{"compound": "LiNbO₄Zn", "space_group": "P4₃22", "method": "ML-r2SCAN meta-GGA", "volume [Å³ per atom]": 11.2}
{"compound": "Ca3RuO5", "space_group": "P4/mbm", "method": "ML-HSE06 hybrid DFT", "volume [Å³ per atom]": 13.0}
{"compound": "CaSn₂Zn₂", "space_group": "F4̄3m", "method": "ML-r2SCAN meta-GGA", "volume [Å³ per atom]": 24.7}
{"compound": "NaSi2GeB6", "space_group": "Imma", "method": "ML-r²SCAN+rVV10", "volume [Å³ per atom]": 11.5}